Rough figures, taken from calculations and perturbed at random.

In this work, the E<sub>bind</sub> (E<sub>F</sub> at the VBM, positive = bound) for B on Si's site next to P on Si's site in 4H-SiC (P63mc) at the approximate HSE06 level is 0.2 eV.
Approximate dielectric-dependent hybrid with spin–orbit coupling puts the valence band step from LaScO<sub>3</sub> to BaZr<sub>0.75</sub>Ti<sub>0.25</sub>O<sub>3</sub> for the BaZr<sub>0.75</sub>Ti<sub>0.25</sub>O<sub>3</sub>–LaScO<sub>3</sub> heterointerface on a (001) BaZr<sub>0.75</sub>Ti<sub>0.25</sub>O<sub>3</sub> substrate at 0.04 eV.
Based on approximate HSE06 (VASP, unrelaxed, k points: 2), the ΔSBH for electrons for As for Si in plane 4 (site 4, with 4 Si as neighbours) at a contact of amorphous Ti0.50Si0.50 on Si, sample 14 is estimated at -0.7 eV.
Result for the Ga–vacancy pair (Ga<sub>Si</sub>–V<sub>Si</sub>) in diamond cubic elemental silicon (Fd-3m), approximate HSE06 level, E<sub>bind</sub> (neutral defects, positive = bound): 1.24 eV.
System: oxygen occupying the phosphorus site at the boundary between the In<sub>0.5</sub>Al<sub>0.5</sub>P layer and the underlying In<sub>0.5</sub>Ga<sub>0.5</sub>P(001) (areal density 1.55 × 10¹⁴ cm⁻²); functional: approximate r2SCAN; relative energy (P site in bulk-like In<sub>0.5</sub>Ga<sub>0.5</sub>P vs. main interface site): 0.9 eV.
The ideal work of separation obtained with approximate r2SCAN+rVV10 for Pd(111) on LiTaO3(11−20) (lithium niobate structure) (remark: this method failed a lab check: a work of adhesion's change between two substrates) is about 0.85 J m⁻².
Property: (+/0) level relative to the valence band maximum; system: Ta on Sn's site next to a vacancy of Sn in rutile SnO2 (P42/mnm) (remark: Ta_Sn–v_Sn(+1) can rearrange into a lower defect; the host may rearrange around Ta_Sn–v_Sn(+1); the host may rearrange around Ta_Sn–v_Sn(0); Ta_Sn–v_Sn can rearrange into a lower defect); approximate PBE0 value: about 1.64 eV.
For the amorphous Ti<sub>0.50</sub>(Si,Ge)0.50 contact to Si<sub>0.5</sub>Ge<sub>0.5</sub> with Ge replaced by B at film site 3 (neighbouring atoms 4 Ti and 3 Si, wide sample 3), the segregation energy E<sub>seg</sub> from the bulk expected from approximate HSE06 with spin–orbit coupling is about -1.08 eV.
Using approximate r2SCAN+rVV10 with HSE06 band edges, we find that the valence band step from SiH to ZrS<sub>3</sub> for SiH on ZrS3 (remark: this method failed a lab check: barrier for holes) is about -1.18 eV.
Evaluating the segregation energy E<sub>seg</sub> from the bulk for S in a void on the film side of the a-Ti<sub>0.50</sub>Si<sub>0.50</sub>/Si interface (sample 6, site 3, coordinated by 1 Ti and 4 Si) with approximate HSE06 with spin–orbit coupling gives -1.8 eV.
For Ge migration by the vacancy mechanism in SnO2 (P42/mnm, rutile, on Sn's site, paired with a vacancy of Sn, charge -4) (remark: r2SCAN's barrier changed by -0.31 eV from the smaller supercell to the larger, so it may not be converged in the cell's size), approximate r2SCAN gives the migration barrier for 3D percolation as 2.63 eV.
We consider Pb-doped W at 650 K, for which the approximate r2SCAN ΔG<sub>seg</sub> at grain boundaries is -1.94 eV.
With approximate r2SCAN, the ideal work of separation with unrelaxed surfaces for crystalline Hf3Nb on amorphous HfO2 with 4.5 O/nm² between them (remark: a learned potential made the glass) is 3.37 J m⁻².
Within approximate r2SCAN+rVV10 with HSE06 band edges, the φ<sub>Bn</sub> for La<sub>2</sub>O<sub>2</sub>Te(103) (I4/mmm) covered by RuAl(110) (Pm-3m) (remark: this method failed a lab check: a barrier's change between two metals on one substrate) comes to 1.3 eV.
